ML-r²SCAN predicts that a film of Hf2Au on AlAs (001) has an interfacial energy of 0.65 J/m².